Machine-learning estimates for real and hypothetical materials:

Crystal	Functional	Remark	n-type barrier height [eV]
NiSi2(111)/HfS2 monolayer	ML-r²SCAN+rVV10 with HSE06 band edges	this method failed a lab check	0.35